Surrogate-model predictions (not first-principles results)

1. Y2NiIn (P4/mmm): ML-r2SCAN meta-GGA reflectivity for light of wavelength 633 nm 45.4 %
2. rhombohedral SrCaMgIn12Pt3 (R-3m): ML-r2SCAN meta-GGA reflectivity for light of wavelength 633 nm 69.6 %
3. monoclinic Yb2Pt5Si2 (P2/m): ML-r2SCAN meta-GGA reflectivity for light of wavelength 633 nm 56.0 %
4. tetragonal La2Ir3CuSn4 (P-4m2): ML-r2SCAN meta-GGA reflectivity for light of wavelength 633 nm 49.2 %
5. Y2ScIn2 (Immm): ML-r2SCAN meta-GGA reflectivity for light of wavelength 633 nm 51.8 %
6. triclinic Sr3La3Zr26Co8 (P-1): ML-r2SCAN meta-GGA reflectivity for light of wavelength 633 nm 56.3 %
7. hexagonal Sc4Ta6V25Mo3O2 (P-6m2): ML-r2SCAN meta-GGA reflectivity for light of wavelength 633 nm 59.2 %
8. tetragonal Nb5O4 (I4/m): ML-r2SCAN meta-GGA reflectivity for light of wavelength 633 nm 57.1 %
9. Sc2Fe2Mo2IrRu (P-3m1): ML-r2SCAN meta-GGA reflectivity for light of wavelength 633 nm 59.8 %
10. CaNb5NiIr4Pd4 (C222): ML-r2SCAN meta-GGA reflectivity for light of wavelength 633 nm 57.0 %
11. trigonal Nb2Cr4Zn3 (P-3m1): ML-r2SCAN meta-GGA reflectivity for light of wavelength 633 nm 57.2 %
12. tetragonal Ba2CuAg3In4 (P-4m2): ML-r2SCAN meta-GGA reflectivity for light of wavelength 633 nm 70.9 %
13. tetragonal N2NbGa (P4/mmm): ML-r2SCAN meta-GGA reflectivity for light of wavelength 633 nm 67.8 %
14. rhombohedral Ti3TaN4 (R-3m): ML-r2SCAN meta-GGA reflectivity for light of wavelength 633 nm 91.5 %
15. CaMg2Nb5Cu18 (P4/mmm): ML-r2SCAN meta-GGA reflectivity for light of wavelength 633 nm 62.3 %
16. monoclinic Mg2Sc3Cu2 (C2/m): ML-r2SCAN meta-GGA reflectivity for light of wavelength 633 nm 58.3 %
17. orthorhombic SrTiAl4 (Cmcm): ML-r2SCAN meta-GGA reflectivity for light of wavelength 633 nm 57.0 %
18. tetragonal SrAgSn6 (P4/mmm): ML-r2SCAN meta-GGA reflectivity for light of wavelength 633 nm 71.6 %
19. TlHf2S4 (P2/c): ML-r2SCAN meta-GGA reflectivity for light of wavelength 633 nm 17.7 %
20. tetragonal CaIrGeBi (P4/nmm): ML-r2SCAN+rVV10 reflectivity for light of wavelength 633 nm 59.3 %
21. orthorhombic V3CrMoW (Immm): ML-r2SCAN meta-GGA reflectivity for light of wavelength 633 nm 59.1 %
22. orthorhombic Ba2Rh4Zn3 (Cmce): ML-r2SCAN meta-GGA reflectivity for light of wavelength 633 nm 55.7 %
23. monoclinic Ca3InIr3 (C2/m): ML-r2SCAN meta-GGA reflectivity for light of wavelength 633 nm 48.0 %
24. La2HfZrP4 (P2/m): ML-r2SCAN meta-GGA reflectivity for light of wavelength 633 nm 30.8 %